Machine-learning estimates, not calculations

ML-r2SCAN+rVV10 run on film of hexagonal LaGa2(10-12) on cubic YPt3(100) finished: W_sep = 3.62 J/m²
ML-r2SCAN+rVV10 run on film of cubic TiRu(110) on tetragonal LaCuOSe(100) (remark: this method failed a lab check: work of separation) finished: W_sep = 2.19 J/m²
ML-r2SCAN+rVV10 run on Be(0001) on Nb2O5(111) (B-type pentoxide structure) (remark: this method failed a lab check: a work of adhesion's change between two substrates) finished: W_sep = 1.34 J/m²
ML-r2SCAN+rVV10 run on CoAl(110)/VB(111) (remark: this method has passed no lab check, and failed one on pairs that react) finished: W_sep = 4.55 J/m²
ML-r2SCAN+rVV10 run on Pm-3m SmRh(111) on P63/mcm Y5Ge3(0001) finished: W_sep = 3.1 J/m²
ML-r2SCAN+rVV10 run on Ba(110)/Li3PO4(110) (remark: this method failed a lab check: a work of adhesion's change between two substrates) finished: W_sep = 0.49 J/m²
ML-r2SCAN+rVV10 run on film of face-centered cubic Au(110) on monoclinic Al2O3(100) (remark: this method failed a lab check: work of separation) finished: W_sep = 0.6 J/m²
ML-r2SCAN+rVV10 run on film of monoclinic La2SiO5(100) on cubic La2Hf2O7(110) finished: W_sep = 0.97 J/m²
ML-r2SCAN+rVV10 run on film of hexagonal Zr(0001) on cubic GaP(110) (remark: this method failed a lab check: work of separation) finished: W_sep = 2.74 J/m²
ML-r2SCAN+rVV10 run on film of tetragonal ZrSiS(001) on hexagonal Mg(10-11) finished: W_sep = 0.88 J/m²
ML-r2SCAN+rVV10 run on film of monoclinic LaTaO4(001) on hexagonal K3Bi(0001) finished: W_sep = 0.8 J/m²
ML-r2SCAN+rVV10 run on Na(110)/CaO(001) (remark: this method failed a lab check: a work of adhesion's change between two substrates) finished: W_sep = 0.29 J/m²
ML-r2SCAN+rVV10 run on Fm-3m Co2FeAl(110) on Fm-3m NbN(100) finished: W_sep = 2.7 J/m²
ML-r2SCAN+rVV10 run on film of CsCl-type PrMg(100) on rhombohedral NaInS2(10-14) (remark: this method failed a lab check: work of separation) finished: W_sep = 1.87 J/m²
ML-r2SCAN+rVV10 run on Pmc21 ScAlN2(110) [wurtzite (10-10)] on I-42d CuGaTe2(110) finished: W_sep = 0.92 J/m²
ML-r2SCAN+rVV10 run on Sn(100)/Li2SiO3(100) (remark: this method failed a lab check: a work of adhesion's change between two substrates) finished: W_sep = 0.3 J/m²